Surrogate-model predictions

ferroelectric orthorhombic hafnia, Mg–Na defect pair (Mg_Hf–Na_Hf) by ML-predicted HSE06 -> pair binding energy for (Mg_Hf–Na_Hf)[−] formed from Mg_Hf[0] + Na_Hf[−] (positive means attraction) 1.43 eV
4H-silicon carbide [P6_3mc, #186], Pt–Zn defect pair (Pt_C–Zn_Si) by ML-HSE06 -> pair binding energy for (Pt_C–Zn_Si)[3+] formed from Pt_C[3+] + Zn_Si[0] (positive means attraction) 3.4 eV